Wherever a method is named below, the value is a machine-learned estimate of what it would give, not a calculation or measurement. Some random noise has been added.

When Hf on Ge's site next to interstitial Ti in diamond-cubic Ge (Fd-3m) is treated with ML-estimated HSE06 hybrid DFT, the binding energy (positive if they attract) (between neutral defects) is 1.40 eV.
We consider interstitial molybdenum added to the S3V complex in diamond-cubic Ge (Fd-3m), for which the ML-estimated HSE06 hybrid DFT incremental binding energy (separate cluster and interstitial minus the combined complex, all neutral) is 2.1 eV.
For reference, the ML-estimated r2SCAN meta-GGA bulk-to-interface segregation energy for tin on a host lattice site at the interface between YCu2 and Si(111) (remark: an idealized interface) is about -0.7 eV.
The entry for a vacancy decorated with two Sb and one Ga on adjacent substitutional sites in diamond cubic Si (Fd-3m) records the ML-estimated HSE06 hybrid DFT full dissociation energy (cost of separating the cluster into a vacancy and individual dopants, all neutral) as 4.45 eV.
In the ML-estimated HSE06 hybrid DFT description of As_O–Hᵢ in wurtzite zinc oxide, the association energy for neutral pair from neutral constituents (positive if bound) is 2.1 eV.
[ML-estimated HSE06 hybrid DFT] The binding energy (positive if they attract) (between neutral defects) for the (Cd_{Si} + Al_{Ge}) complex in zinc blende SiGe (an ordered alloy) is about 0.3 eV.
The ML-estimated r2SCAN+rVV10 result for the work of separation (relaxed separated slabs minus the joined interface, per unit area, with the impurity on its preferred side) of the Cr(110)/ZrN(110) interface with fluorine impurities at 1.1e15 cm⁻² (remark: this method has passed no lab check, and failed one on pairs that react) is 0.68 J m-2.
Going by ML-estimated HSE06 hybrid DFT, the complex binding energy for neutral defects (positive = bound) for the complex formed by a Bi-for-O substitution and a Nb-for-Y substitution (BiO–NbY) in cubic Y2O3 should be about 3.3 eV.
The predicted association energy (neutral pair from neutral constituents, energy cost of separating the pair) for the ruthenium–zinc complex (Ru_Ge–Zn_i) in zinc-blende SiGe (compositionally ordered alloy), using ML-estimated HSE06 hybrid DFT, is about 2.0 eV.
Applied to interstitial niobium sitting between the ZrNi2Ga (relaxed from COD 1522464) film and the SiGe(100) surface (remark: an idealized interface), ML-estimated r2SCAN meta-GGA gives the dopant segregation energy as about -2.6 eV.
For the S–Ti complex (S_{O}–Ti_{i}) in anatase (O2Ti), the ML-estimated HSE06 hybrid DFT E_b (neutral pair from neutral constituents, energy released on pairing) is 0.0 eV.
In ML-estimated r2SCAN meta-GGA, the segregation energy per dopant atom associated with the copper interstitial at the interface of Si(100) with an overlayer of a-Al0.6Nd0.4O1.5 (remark: an idealized interface; a learned potential made the glass) is about -0.1 eV.
As for Au(001) on MoO2(010) with sulfur at a coverage of 1.00 ML trapped beneath the film (remark: this method has passed no lab check, and failed one on pairs that react), the relaxed work of separation (cost per unit area of detaching the film, with the impurity on the more favourable face) with ML-estimated r2SCAN+rVV10 comes out at 0.7 J m-2.
According to ML-estimated r2SCAN meta-GGA, the relaxed separation work (lower of the values for leaving the impurity on the film or on the substrate) for a layer of Co(0001) on a substrate of baddeleyite-type HfO2(111) with nitrogen at an areal density of 12.3 nm^-2 sandwiched between them (remark: not checked against measurements) equals 0.0 J m-2.
For the (Nb_{Si}–Li_{Si}) defect complex in silicon-I, the binding energy for neutral pair from neutral constituents (positive means attraction) at the ML-estimated HSE06 hybrid DFT level of theory is about 3.5 eV.
Going by ML-estimated r2SCAN meta-GGA, the relaxed work of adhesion for the Pt(001)-on-PtCoO2(01-12) interface carrying an amount of oxygen equivalent to 0.56 ML (remark: not checked against measurements) should be 1.89 J m-2.
In ML-estimated HSE06 hybrid DFT, the total vacancy-dopant binding energy associated with a dopant-vacancy complex of composition SeAl2V in diamond-cubic Ge (Fd-3m) (remark: all defects neutral) is about 3.3 eV.
